None of the values below was calculated or measured; each is a machine-learned estimate of what the named method would yield. Some random noise has been added.

The predicted total vacancy-dopant binding energy for a vacancy whose nearest neighbours include three Sn and one Mg in silicon-I (remark: all defects neutral), using ML-predicted HSE06, is 4.4 eV.
System: Zn on Ge's site next to interstitial Nb in diamond-cubic Ge (Fd-3m); functional: ML-predicted HSE06; binding energy (positive if they attract) (between neutral defects): 1.5 eV.
ML-predicted HSE06 puts the total binding energy (neutral cluster relative to all its separate neutral parts, positive if bound) for the BZnV cluster in diamond-cubic Ge at about 1.2 eV.
As for a cluster of two N substituted next to a vacancy in Ge, the total neutral-cluster binding energy with ML-predicted HSE06 comes out at about 3.3 eV.
Our ML-predicted HSE06 estimate of the binding energy (positive if they attract) (between neutral defects) for a Mg–Na defect pair (Mg_Si–Naᵢ) in Si is 1.9 eV.
Entry for Ni on a lattice site neighboring a Zn interstitial in diamond-cubic Ge: ML-predicted HSE06 binding energy Eb (neutral pair from neutral constituents, energy released on pairing) = about 1.54 eV.
We report the ML-predicted HSE06 binding energy of the complex for neutral pair from neutral constituents (positive = bound) for the Vac_Si–Cu_Ge center in zinc-blende SiGe (No. 216, atomically ordered alloy) as 1.0 eV.
